Estimated by a model fitted to DFT

According to ML-predicted HSE06, Re replacing a Ga atom beside substitutional Al on the Zn sublattice in InGaZnO4 [P2/m] (an ordered alloy) has an association energy for Al_Zn(+1) + Re_Ga(+1) → Al_Zn–Re_Ga(+2) of -0.3 eV. According to ML-HSE06, a vacancy of Si next to interstitial Co in diamond cubic Si [Fd-3m] has a binding energy when E_F lies at the conduction band's bottom of 2.01 eV. At the surrogate r2SCAN level, Pt in interstitial configuration, q = +2 in fluorite CaF2 shows an energy barrier for diffusion (excluding formation) of 2.1 eV. According to ML-predicted r2SCAN, interstitially diffusing Br carrying total charge -1 in La2O3 (hexagonal) has a migration energy of 1 eV. According to ML-r2SCAN, Pt_i in charge state +2 in β-Si3N4 has a hopping barrier for long-range diffusion of 0.65 eV. According to ML-predicted HSE06, a single N interstitial and a single Cu interstitial on neighbouring sites in monoclinic HfO2 (remark: shallow levels aren't counted) has a +2/+1 transition level relative to the CBM (downward) of 3.52 eV. At the surrogate HSE06 level, the nearest-neighbour configuration of one Ag atom in place of a host C atom and a single C interstitial in cubic diamond (C) shows a fixed-charge binding energy for Ag_C(-3) + C_i(0) → Ag_C–C_i(-3) of 2.62 eV. At the estimated HSE06 level, the C_N substitutional defect as a nearest neighbour of the Sc_B substitutional defect in bulk hexagonal BN (remark: shallow levels aren't counted) shows a +1/0 level relative to the VBM of 0.81 eV. According to ML-predicted HSE06, Te at a site normally held by O directly beside an interstitial Mn atom in sapphire (Al2O3) (remark: shallow levels aren't counted) has a thermodynamic 0/-1 level above the valence band of 7.11 eV. At the surrogate HSE06 level, Se at an As site next to substitutional Ta on the Ga sublattice in zinc-blende GaAs shows a binding energy (positive if they attract) (Se_As(+1) + Ta_Ga(+1) → Se_As–Ta_Ga(+2)) of -0.25 eV. At the surrogate HSE06 level, Ga on Hf's site next to Ta on Zr's site in Hf0.5Zr0.5O2 in hafnia's polar orthorhombic form, with Hf and Zr in alternate (001) planes (remark: shallow levels aren't counted) shows a transition level below conduction band (+1/0) of 4.9 eV. According to ML-estimated HSE06, a single K atom replacing Ga and the Sc-on-Ga substitution side by side in wurtzite GaN has a E_B (neutral) of 0.18 eV. According to ML-estimated HSE06, boron at a magnesium site paired with strontium in place of one magnesium atom in rock-salt MgO has an energy released by the reaction B_Mg(0) + Sr_Mg(0) → B_Mg–Sr_Mg(0) of 0.52 eV. At the ML-predicted HSE06 level, Sb interstitial with charge +1 in Y3Al5O12 [Ia-3d] (garnet) shows an activation energy for migration of 0.81 eV. At the ML-HSE06 level, one H atom in an interstitial position and I on the O sublattice side by side in orthorhombic Si2N2O shows a neutral-state association energy of 3.82 eV. At the ML-estimated HSE06 level, a complex of Ag replacing a Ga atom and P at a Ga site in β-Ga2O3 (remark: shallow levels aren't counted) shows a transition level above valence band (+1/0) of 1.36 eV. At the ML-estimated HSE06 level, a single Be interstitial directly beside one Y atom in place of a host La atom in rhombohedral LaAlO3 [R-3c] shows a binding energy associated with Y_La(0) + Be_i(+2) → Y_La–Be_i(+2) of 0.24 eV. At the surrogate HSE06 level, interstitial C paired with interstitial H at nearest-neighbour distance in wurtzite ZnO (remark: shallow levels aren't counted) shows a thermodynamic +2/+1 level above the valence band of 0.78 eV. At the surrogate HSE06 level, the V_O defect next to the N_i defect in α-quartz SiO2 (remark: shallow levels aren't counted) shows a transition level above valence band (+2/+1) of 0.45 eV. According to ML-estimated HSE06, an interstitial Ni atom and a single N interstitial side by side in rutile SnO2 has a binding energy of the neutral pair of 1.54 eV. At the ML-predicted HSE06 level, selenium on the phosphorus site next to tungsten replacing an indium atom in zinc-blende InP shows a neutral binding energy of 0.43 eV. According to surrogate HSE06, N on O's site next to Sr on Ti's site in anatase TiO2 has a binding energy when E_F lies at the host's own trapped hole's level of -0.38 eV. At the ML-HSE06 level, the Lu_Al substitutional defect adjacent to Zr substituting for Al in wurtzite AlN [P63mc] shows a binding energy (positive if they attract) (Lu_Al(0) + Zr_Al(0) → Lu_Al–Zr_Al(0)) of 0.32 eV. According to ML-predicted HSE06, silicon in place of one cerium atom beside silicon at a cerium site in ceria (CeO2) [Fm-3m] (remark: shallow levels aren't counted) has a +2/+1 charge-state transition energy above the VBM of 0.82 eV.